Machine-learning estimates for materials that may not exist

With ML-r2SCAN, we obtain for tetragonal YIn(AsO4)2 [I-4m2] (at 300 K) a polycrystalline lattice thermal conductivity (100 nm grain size) of 4.31 W/mK.

With ML-r2SCAN, we obtain for trigonal lutetium oxyselenide [P-3m1] (at 300 K) a polycrystalline lattice thermal conductivity (100 nm grain size) of 8.8 W/mK.